{"compound": "LaTbO₃", "space_group": "Pnma, no. 62", "system": "(1 0 0) surface", "method": "ML-r2SCAN meta-GGA", "remark": "4f levels left out", "valence band maximum below the vacuum level [eV]": 5.42}
{"compound": "Fm-3m RbF(100) on P-3m1 Sm2O2Se(01-11)", "method": "ML-r2SCAN+rVV10 with HSE06 band edges", "remark": "4f levels left out", "valence band offset of the film with respect to the substrate [eV]": -4.63}
{"compound": "CuPd(110) on Pd₂Si(112̄1)", "method": "ML-r2SCAN+rVV10", "remark": "this method failed a lab check", "work of separation [J/m^2]": 3.31}
{"compound": "Y₆Mg₃O₂As₂Se₆F₂", "space_group": "P1̄, no. 2", "system": "(1 1 0) surface", "method": "ML-r2SCAN+rVV10", "valence band maximum below the vacuum level [eV]": 4.88}
{"compound": "a-FeTiY (atomic ratio Fe:Ti:Y = 70:24:6)", "method": "ML-r2SCAN meta-GGA", "remark": "a learned potential made the glass", "formation energy per atom [eV per atom]": 0.06}
{"compound": "interface of AgNbO₃ with CaSn₀.₅Ge₀.₅O₃, strained to SrTiO₃ (001)", "method": "an ML model of a dielectric-dependent hybrid + SOC", "remark": "this method failed a lab check", "conduction band offset of the second layer with respect to the first layer [eV]": 1.08}
{"compound": "HfSO₅", "space_group": "C2/c, no. 15", "system": "(1 1 2̄) surface, from the bulk band edges", "method": "ML-r2SCAN meta-GGA", "valence band maximum below the vacuum level [eV]": 8.34}
{"compound": "interface of InAlAs (In fraction 0.375) with InAsP (P fraction 0.375), strained to GaSb (110)", "method": "ML-HSE06 + SOC", "remark": "this method failed a lab check", "conduction band offset of the second layer with respect to the first layer [eV]": -0.44}
{"compound": "interface of AlGaN (Al fraction 0.5) with InAlN (In fraction 0.25), strained to AlN (0001)", "method": "ML-HSE06 + SOC", "remark": "this method failed a lab check", "valence band offset of the first layer with respect to the second layer [eV]": -0.30}
{"compound": "amorphous SiO₂/HfO₂ gate stack with 50% Rb–50% Tb oxide dipole layer", "method": "ML-r2SCAN meta-GGA", "remark": "a learned potential made the glass; this method failed a lab check; the HfO2 is largely crystalline", "threshold voltage shift [V]": -1.210}
{"compound": "Ta₃Ti/a-Al₂O₃ gate stack", "method": "ML-r2SCAN meta-GGA", "remark": "a learned potential made the glass", "W_sep (unrelaxed) [J/m^2]": 3.46}
{"compound": "LiSbF4", "space_group": "P213", "system": "(100) surface, from the bulk band edges", "method": "ML-r2SCAN meta-GGA", "valence band maximum below the vacuum level [eV]": 7.52}